Estimates from a network trained on simulations (not calculations).

formula	symmetry	case	method	remark	result
Hf2MgN	P63/mmc	-	ML-DFT-r2SCAN	-	G 76 GPa
NaZnVO4(001) surface	I-4	-	ML-r²SCAN+rVV10	-	surface energy 0.73 J m-2
Ba3MnTe3	P63/m	-	ML-DFT-r2SCAN	-	G 13.1 GPa
AgCuGaBS4	I-4	-	ML-DFT-HSE06	-	predicted band gap 2.83 eV
Cr(110) on Ca-ended CaSnO3(010) (orthorhombic perovskite structure)	-	-	ML-r²SCAN+rVV10	this method failed a lab check	ideal work of separation 1.43 J m-2
ReZn5Si(011) surface	Immm	-	ML-RPBE	-	ΔE_ads(CO) at the RPBE level -1.41 eV
Pd	P63/mmc	isolated S solute atom	ML-DFT-r2SCAN	-	solution enthalpy referenced to the pure solute element 0.09 eV
FeMo3P6O27	P21/m	-	ML-DFT-HSE06	-	electronic dielectric constant 3.55